| crystal | space group | functional | remark | highest zone-center phonon [cm-1] |
|---|---|---|---|---|
| Tm₂O₂Se | No. 164 | ML-r2SCAN | without LO-TO splitting | 473 |
| NaHMg₂Al(PO₄)₃ | No. 45 | ML-r2SCAN | without LO-TO splitting | 2472 |
| Cu₂ZnNiO₅ | No. 1 | ML-r2SCAN+U | without LO-TO splitting | 631 |
| Cs₂Li₂HfS₄ | No. 132 | ML-r2SCAN | without LO-TO splitting | 452 |
| Cs₂Ag₂HfS₄ | No. 132 | ML-r2SCAN+rVV10 | without LO-TO splitting | 381 |
| K₃TiB₆NO₁₁ | No. 5 | ML-r2SCAN+rVV10 | without LO-TO splitting | 1548 |
| Lu₂SiS₅ | No. 15 | ML-HSE06 | without LO-TO splitting | 585 |
| Sr₄SbAsO | No. 107 | ML-r2SCAN | without LO-TO splitting | 325 |
| BiCd₃GaO₆ | No. 160 | ML-r2SCAN | without LO-TO splitting | 626 |
| TaScO4 | I41/amd | ML-r2SCAN+rVV10 | without LO-TO splitting | 846 |
| RbCa(CO3)F | P-6c2 | ML-r2SCAN | without LO-TO splitting | 1470 |
| SrCaMg₂N₂ | No. 187 | ML-r2SCAN | without LO-TO splitting | 504 |